According to ML-DFT (r2SCAN), amorphous Ta₀.₉₆Al₀.₀₄O₂.₄₆ (remark: a learned potential made the glass) has a static dielectric constant ε0 of 18.3.
At the ML-DFT (r2SCAN) level, amorphous BaHfTiOxNy (Ba:Hf:Ti = 52:39:9, O:N = 85:15) (remark: a learned potential made the glass) shows a static dielectric constant ε0 of 15.5.